crystal & space group & case & method & remark & result \\
\hline
tetragonal PbZr$_{3}$O$_{2}$ & P$\bar{4}$m2 & (114) facet & ML-r²SCAN+rVV10 & - & surface formation energy 1.2 J m⁻² \\
fcc Au(111) on top of tetragonal AgGaS$_{2}$(110) & - & - & ML-r²SCAN+rVV10 with HSE06 band edges & this method failed a lab check & n-type Schottky barrier 1.0 eV \\
Ta4Ir5Ga5 & I-4 & (120) surface & ML-PBEsol & - & surface formation energy 2.3 J m⁻² \\
interface of β-(In$_{0.25}$Ga$_{0.75}$)$_{2}$O$_{3}$ with β-Al$_{1.25}$In$_{0.5}$Ga$_{0.25}$O$_{3}$ (substrate: β-In$_{0.25}$Ga$_{1.75}$O$_{3}$($\bar{2}$01)) & - & - & an ML model of a dielectric-dependent hybrid + SOC & this method failed a lab check & barrier height for electrons going from β-In$_{0.5}$Ga$_{1.5}$O$_{3}$ to β-Al$_{1.25}$In$_{0.5}$Ga$_{0.25}$O$_{3}$ 0.8 eV \\
tetragonal C$_{10}$H$_{8}$Br$_{4}$Cu$_{2}$O$_{8}$ & P4/mmm & - & ML-HSE06 & - & predicted band-gap energy 3.2 eV \\
LaAgGa & P-6m2 & - & ML-r2SCAN & - & ρ(300 K) 66 μΩ·cm \\
Li11Ti5O16 & P-1 & at 300 K & ML-r2SCAN & - & isotopically pure κ$_{ph}$ 3.0 W/m-K \\
monoclinic Mg$_{2}$CdSiSe$_{3}$S & Cm & - & ML-r2SCAN & - & low-frequency dielectric constant 8 \\
glassy Si$_{0.83}$Zr$_{0.17}$O$_{0.706}$N$_{0.863}$ & - & - & ML-r²SCAN+rVV10 & a learned potential made the glass & Young's modulus (Y) 159 GPa \\
Ag2Ni3F8 & P1 & - & ML-r²SCAN+U and HSE06 & - & low-frequency dielectric constant 6.2 \\
interface of In$_{0.125}$Al$_{0.3125}$Ga$_{0.5625}$Sb with ZnCdTe (Zn content 93.75%) (substrate: In$_{0.5625}$Ga$_{0.4375}$As(001)) & - & - & ML-HSE06 + SOC & this method failed a lab check & barrier height for holes going from In$_{0.125}$Al$_{0.3125}$Ga$_{0.5625}$Sb to Zn$_{0.9375}$Cd$_{0.0625}$Te 0.7 eV \\
interface of KNbO$_{3}$ with SrZrO$_{3}$ (substrate: PbSnO$_{3}$(001)) & - & - & an ML model of a dielectric-dependent hybrid + SOC & this method failed a lab check & barrier height for holes going from KNbO$_{3}$ to SrZrO$_{3}$ 0.7 eV \\
amorphous HfSiO$_{4}$–Lu$_{3}$Zr interface & - & - & ML-r2SCAN & a learned potential made the glass; this method failed a lab check & WF_eff 3.7 eV \\
C40 TaGe$_{2}$(0001) on top of tetragonal Ba$_{3}$In$_{2}$O$_{6}$(001) & - & - & ML-r²SCAN+rVV10 with HSE06 band edges & this method failed a lab check & n-type Schottky barrier -0.3 eV \\
P63mc InN(10-10) on F-43m TiNiSn(110) & - & - & ML-r²SCAN+rVV10 & this method failed a lab check & work of separation per unit area 2.7 J m⁻² \\
tetragonal PuHf$_{3}$O$_{8}$ & P$\bar{4}$2$_{1}$c & - & ML-r2SCAN & - & ion-clamped dielectric constant 5.2 \\
P42/mbc PdSe(001) on P21/m PbTi3O7(001) & - & - & ML-r²SCAN+rVV10 with HSE06 band edges & - & barrier height for holes going from PdSe to PbTi$_{3}$O$_{7}$ 1.3 eV \\
LiNbTeS & Pnma & (210) surface & ML-r²SCAN+rVV10 & - & ionization potential (IP) 4.3 eV \\
IrO$_{2}$(110)/ML α-In$_{2}$Se$_{3}$ (tetrahedral In down) junction & - & - & ML-r²SCAN+rVV10 & - & rigid work of separation 1.1 J m⁻² \\
monoclinic Ba$_{2}$GaPbN & P2$_{1}$/m & (10$\bar{1}$) facet & ML-r²SCAN+rVV10 & - & surface formation energy 0.6 J m⁻² \\
glassy (Al$_{2}$O$_{3}$)$_{0.5}$(La$_{2}$O$_{3}$)$_{0.31}$(Ta$_{2}$O$_{5}$)$_{0.19}$ & - & - & ML-r2SCAN & a learned potential made the glass & DC dielectric constant 16 \\
triclinic C$_{20}$H$_{15}$ClAs$_{2}$O & P$\bar{1}$ & - & ML-HSE06 & - & predicted band-gap energy 3.9 eV \\
trigonal K$_{3}$Be$_{2}$PaO$_{6}$ & P$\bar{3}$m1 & - & ML-r2SCAN & - & predicted band-gap energy 3.3 eV \\
orthorhombic Ga$_{2}$GeTe$_{3}$S$_{2}$ & Imm2 & - & ML-r²SCAN+rVV10 & - & orientation-averaged linear expansion coefficient α(300 K) 10 10⁻⁶/K \\